ML-r2SCAN+rVV10 gives C6H5O3PSn (space group Cc) a mean electron effective mass of 3 electron masses.
ML-r2SCAN+rVV10 gives monolayer WSi2N4/Sn(101) a unrelaxed work of separation of 0.3 J/m².
ML-hybrid DFT (HSE06) gives KY(PO4)2 (space group P-1) an estimated band gap of 5.8 eV.
ML-DFT (r2SCAN) gives the (001) surface plane of gadolinium scandium oxide GdScO3 (space group Pnma) an ionization potential of 5.9 eV.
ML-hybrid DFT (HSE06) gives Li2CdZrTe4 (space group I-42m) an estimated band gap of 2.0 eV.
ML-DFT (r2SCAN) gives Cr on Si(111), with segregated Sn an interface energy of 1.0 J/m².
ML-r2SCAN with hybrid band edges predicts that P0.7Si0.3O1.11Ta0.12/Si (remark: a learned potential made the glass; this method failed a lab check) has an electron barrier of 2.1 eV.
ML-RPBE gives the (110) surface plane of dysprosium cadmium oxide DyCd7O12 (space group Im-3) an adsorption energy of Cl by RPBE of 0.0 eV.
ML-DFT (r2SCAN) predicts that α-FeSi2 on AlGaN2(000-1) has an interface energy of 0.8 J/m².
ML-DFT (r2SCAN) predicts that amorphous Nb0.62Si0.16Ba0.14Zr0.08O1.52N0.43 (remark: a learned potential made the glass) has a static dielectric constant of 20.
ML-HSE06 with spin–orbit coupling predicts that the junction between CdS1−xTex (x = 0.25) and AlAs1−xSbx (x = 0.9375), (110) orientation, at the in-plane lattice constant of AlP0.5Sb0.5 (remark: this method failed a lab check) has a hole barrier from the first layer into the second of -1.2 eV.
ML-r2SCAN+U predicts that the lithium titanium iron oxide Li2Ti3Fe4O13 (space group Cmm2) (remark: without LO-TO splitting) has a highest zone-center phonon frequency of 780 cm⁻¹.
ML-DFT (r2SCAN) gives the (30-1) surface plane of magnesium beryllium selenide Mg3Be2Se5 (space group C2) a surface energy of 0.5 J/m².
ML-DFT (r2SCAN) gives amorphous Al55Si28Sc17 oxide (remark: a learned potential made the glass) an estimated gap with tail states of 4.3 eV.
ML-r2SCAN+rVV10 with HSE06 band edges gives the cubic Li2O(111)/orthorhombic YF3(101) interface a valence offset (film less substrate) of 4.8 eV.
ML-r2SCAN+rVV10 gives amorphous SrO-B2O3 (molar ratio 69.3:30.7) (remark: a learned potential made the glass) a density of 3.8 g/cm³.